Estimated by a model fitted to DFT

With ML-estimated hybrid DFT (HSE06), we obtain for a substitutional boron dopant next to cobalt at an interstitial site in carbon (space group Fd-3m) (remark: shallow levels aren't counted) a transition level above valence band (0/-1) of 5.14 eV.
With ML-predicted hybrid DFT (HSE06), we obtain for boron at the indium position next to silicon at the phosphorus position in indium monophosphide (remark: shallow levels aren't counted) a transition level above valence band (+2/-1) of 0.05 eV.
With ML-predicted hybrid DFT (HSE06), we obtain for cadmium at the silicon position next to a vacancy on the oxygen sublattice in α-quartz silicon(IV) oxide (remark: shallow levels aren't counted) a transition level above valence band (+1/0) of 1.74 eV.
With ML-estimated hybrid DFT (HSE06), we obtain for a vacancy on the oxygen sublattice next to copper at an interstitial site in α-aluminum(III) oxide (remark: shallow levels aren't counted) a transition level above valence band (+2/+1) of 3.01 eV.
Calculations on manganese at an interstitial site next to nickel at an interstitial site in monoclinic gallium sesquioxide with surrogate hybrid DFT (HSE06) (remark: shallow levels aren't counted) yield a transition level above valence band (+5/+4) of 0.89 eV.
With ML-predicted hybrid DFT (HSE06), we obtain for W on Hf's site next to Zr on Hf's site in HfO2 (space group Pca21) (remark: shallow levels aren't counted) a transition level above valence band (+1/0) of 3.46 eV.
With estimated hybrid DFT (HSE06), we obtain for boron at the zirconium position next to iron at the zirconium position in monoclinic zirconium(IV) oxide (remark: shallow levels aren't counted) a transition level above valence band (+3/+2) of 0.22 eV.
With ML-estimated hybrid DFT (HSE06), we obtain for boron at the strontium position next to magnesium at the strontium position in tetragonal strontium titanium trioxide (remark: shallow levels aren't counted) a transition level above valence band (+1/-1) of 3.19 eV.
Calculations on gallium at the carbon position next to tin at the carbon position in 3C-carborundum (space group F-43m) with ML-predicted hybrid DFT (HSE06) (remark: shallow levels aren't counted) yield a transition level above valence band (+2/+1) of 0.36 eV.
Calculations on Cu on Ca's site next to O on F's site in CaF2 (space group Fm-3m) with surrogate hybrid DFT (HSE06) (remark: shallow levels aren't counted) yield a transition level above valence band (0/-1) of 3.87 eV.
Calculations on selenium at the nitrogen position next to chlorine at an interstitial site in aluminium nitride with ML-estimated hybrid DFT (HSE06) (remark: shallow levels aren't counted) yield a transition level above valence band (+1/0) of 2.61 eV.
Calculations on carbon at the lanthanum position next to hydrogen at an interstitial site in rhombohedral lanthanum aluminium oxide (space group R-3c) with ML-estimated hybrid DFT (HSE06) (remark: shallow levels aren't counted) yield a transition level above valence band (+2/0) of 3.02 eV.
Calculations on fluorine at the oxygen position next to phosphorus at the oxygen position in indium gallium zinc oxide (space group P2/m) (alloy with ordered site occupancy) with surrogate hybrid DFT (HSE06) (remark: shallow levels aren't counted) yield a transition level above valence band (+1/0) of 1.66 eV.
Calculations on antimony at the tin position next to beryllium at an interstitial site in tetragonal rutile tin(IV) oxide with ML-hybrid DFT (HSE06) (remark: shallow levels aren't counted) yield a transition level above valence band (+3/+1) of 2.67 eV.
With estimated hybrid DFT (HSE06), we obtain for copper at an interstitial site next to vanadium at an interstitial site in elemental silicon (remark: shallow levels aren't counted) a transition level above valence band (+1/0) of 0.69 eV.
Calculations on carbon at the oxygen position next to lithium at the lanthanum position in hexagonal lanthanum sesquioxide (space group P-3m1) with estimated hybrid DFT (HSE06) (remark: shallow levels aren't counted) yield a transition level above valence band (0/-2) of 3.59 eV.
With ML-predicted hybrid DFT (HSE06), we obtain for hafnium at the boron position next to potassium at an interstitial site in c-boron nitride (remark: shallow levels aren't counted) a transition level above valence band (0/-1) of 5.79 eV.
With surrogate hybrid DFT (HSE06), we obtain for hafnium at the molybdenum position next to silicon at the sulfur position in 2H-moly disulfide (remark: shallow levels aren't counted) a transition level above valence band (+1/0) of 0.12 eV.
With surrogate hybrid DFT (HSE06), we obtain for B on Zn's site next to Ti on Zn's site in wurtzite ZnO (space group P63mc) (remark: shallow levels aren't counted) a transition level above valence band (+3/+2) of 1.95 eV.